Estimated by a model fitted to DFT

Within surrogate r2SCAN+rVV10, Zr₃AlN (010) grown on MgAg (110) is found to have a work of separation of 2.82 J/m².
P21/c Pd7Se2(001) on P63/mmc Re(10-10) was studied in surrogate r2SCAN+rVV10, where its work of separation equals 3.55 J/m².
Within surrogate r2SCAN+rVV10, SrMg (111) grown on TaN (101̄0) [P6̄2m] is found to have a work of separation of 3.29 J/m².
the interface between La (001) and Zr-terminated ZrB₂ (0001) (aluminium diboride type) was studied in surrogate r2SCAN+rVV10 (remark: this method has passed no lab check, and failed one on pairs that react), where its work of separation equals 2.49 J/m².
Y₂C (101̄4) grown on Lu (101̄1) was studied in surrogate r2SCAN+rVV10, where its work of separation equals 1.91 J/m².
Ta (110) grown on RuGa₂ (010) was studied in surrogate r2SCAN+rVV10 (remark: this method failed a lab check: work of separation), where its work of separation equals 3.97 J/m².
Within surrogate r2SCAN+rVV10, BaSnO₃ (100) grown on Sr₃P₄ (100) is found to have a work of separation of 2.04 J/m².
Within surrogate r2SCAN+rVV10, LaMg (100) grown on FeNi₃ (100) is found to have a work of separation of 3.36 J/m².